Values estimated by a neural network for materials that may not exist:

Q: What does ML-HSE06 with spin–orbit coupling give for an Al0.3125In0.6875As/Al0.125In0.875As heterostructure (substrate: GaSb(001)) (remark: this method failed a lab check)?
A: The conduction band discontinuity ΔE_c (positive if higher in In0.875Al0.125As) is -0.23 eV.

Task: estimate the ML-HSE06 with spin–orbit coupling result for an InSb0.0625As0.9375/Ga0.25Al0.75Sb heterostructure (substrate: InAs(110)) (remark: this method failed a lab check).
Answer: conduction band discontinuity ΔE_c (positive if higher in Al0.75Ga0.25Sb) 1.32 eV

Q: What does ML-HSE06 with spin–orbit coupling give for a Ga0.6875In0.3125As/Al0.3125Ga0.6875As0.6875Sb0.3125 heterostructure (substrate: AlAs0.375P0.625(001)) (remark: this method failed a lab check)?
A: The conduction band discontinuity ΔE_c (positive if higher in Al0.3125Ga0.6875As0.6875Sb0.3125) is 0.41 eV.

Q: What does ML-HSE06 with spin–orbit coupling give for an InP0.125As0.875/In0.125Ga0.875As0.125Sb0.875 heterostructure (substrate: InAs(001)) (remark: this method failed a lab check)?
A: The conduction band discontinuity ΔE_c (positive if higher in In0.125Ga0.875As0.125Sb0.875) is 0.63 eV.